Machine-learning estimates, not calculations

Compound, Symmetry, Case, Functional, Migration barrier [eV]
tetragonal zirconia, P4_2/nmc, "migration of the Co interstitial, charge state +1", estimated r2SCAN, 2